1. Sc3La2S (space group No. 71): ML-r2SCAN Drude plasma energy ħΩ_p 2.30 eV
2. SiO2 covered by Ru3V: ML-r2SCAN (remark: a learned potential made the glass) unrelaxed interfacial separation energy per unit area 1.15 J m⁻²
3. ordered ScHf0.5Ti0.5O2 (space group No. 12): ML-PBEsol modulus of rigidity (G) 104 GPa
4. Au(111) on B-ended VB2(0001) (aluminium diboride structure): ML-r2SCAN+rVV10 (remark: this method failed a lab check) work of separation W_sep 2.31 J m⁻²
5. hexagonal La10Si8O3(10-10)/cubic BaO(100) stack: ML-r2SCAN+rVV10 (remark: this method failed a lab check) work of separation W_sep 1.02 J m⁻²
6. S (space group No. 152), substitutional P impurity: ML-r2SCAN+rVV10 with HSE06 band edges (remark: further charges may be stable) ε(0/-) − Ev 1.38 eV
7. ZrHfSiO6 (space group No. 163): ML-r2SCAN+rVV10 estimated energy gap 4.17 eV
8. Pt(001) on YF3(001) (β-YF3 type): ML-r2SCAN+rVV10 (remark: this method failed a lab check) work of separation W_sep 0.71 J m⁻²